CuMgSe$_{4}$O$_{10}$ in P-1 / ML-r2SCAN+U, with HSE06's ε∞ / static dielectric constant: 7.5
RaHCl in P4/nmm / ML-r²SCAN / static dielectric constant: 8.8
NaSr$_{7}$Fe$_{2}$Ti$_{3}$Nb$_{3}$O$_{24}$ in R3m / ML-PBEsol+U / static dielectric constant: 147
LiAgO in I4$_{1}$/acd / ML-r²SCAN / static dielectric constant: 7.9
Mg$_{2}$Ga$_{2}$Te$_{2}$S$_{3}$ in P-3m1 / ML-r2SCAN and r2SCAN+rVV10 / static dielectric constant: 12.0
Mg6Sb3P in Ia-3 / ML-HSE06+D3 / static dielectric constant: 13.2
BaCr$_{2}$SnS$_{5}$ in C2/m / ML-r2SCAN and r2SCAN+rVV10 / static dielectric constant: 23.4
K$_{3}$AgSn$_{2}$O$_{6}$ in P2$_{1}$ / ML-r2SCAN+U and HSE06 / static dielectric constant: 8.5
K24Ga7FeO24 in Cm / ML-r²SCAN / static dielectric constant: 9.0
Ge$_{3}$Pm$_{2}$Cl$_{9}$ in R-3c / ML-r2SCAN and r2SCAN+rVV10 / static dielectric constant: 11.2
BaDy$_{2}$O$_{4}$ in I4$_{1}$/amd / ML-HSE / static dielectric constant: 17.9
SrMo(ScO3)2 in R-3 / ML-r2SCAN+U and HSE06 / static dielectric constant: 18.2
HfTa$_{2}$Se$_{7}$ in Pnna / ML-r²SCAN / static dielectric constant: 20.7
ZrTi$_{7}$O$_{16}$ in P1 / ML-r²SCAN / static dielectric constant: 49.6
La3Ta4IrO16 in P21 / ML-r²SCAN / static dielectric constant: 28.2
BaCuMgInSe4 in I-4 / ML-r2SCAN and r2SCAN+rVV10 / static dielectric constant: 11.8
Pm$_{2}$O$_{2}$Te in I4/mmm / ML-HSE / static dielectric constant: 21.5
LuPO$_{4}$ in P6$_{2}$22 / ML-r²SCAN / static dielectric constant: 7.8
CaGe$_{3}$O$_{8}$ in P4$_{2}$/m / ML-r²SCAN / static dielectric constant: 11.0
NaLiO2 in Cmme / ML-r²SCAN / static dielectric constant: 7.1
Nb$_{2}$HfO$_{4}$ in Pnnm / ML-r2SCAN+U, with PBEsol+U's ε∞ / static dielectric constant: 17.3
AgSr(SO4)2 in C2/m / ML-r2SCAN+U and HSE06 / static dielectric constant: 8.8
Bi$_{2}$TiO$_{5}$ in Cmc2$_{1}$ / ML-r2SCANh / static dielectric constant: 32.2
Ba3Ga2N4 in C2/c / ML-r²SCAN / static dielectric constant: 29.2
Ba7SrTa16O48 in P-31m / ML-r²SCAN / static dielectric constant: 14.6
Tm$_{2}$GeO$_{5}$ in C2/c / ML-HSE / static dielectric constant: 10.8
BaSr$_{2}$BeHg$_{2}$S$_{6}$ in P-1 / ML-r2SCANh / static dielectric constant: 13.8
BaSbF$_{5}$ in Cc / ML-r²SCAN / static dielectric constant: 9.6
Na$_{2}$HgGeS$_{4}$ in Pmn2$_{1}$ / ML-r²SCAN / static dielectric constant: 9.4
MnAg2F6 in P42/mnm / ML-r2SCAN+U and HSE06 / static dielectric constant: 6.6
YFeSbO$_{6}$ in P312 / ML-PBEsol+U / static dielectric constant: 18.7
Rb2WO2F4 in P21/m / ML-r2SCAN0 / static dielectric constant: 6.39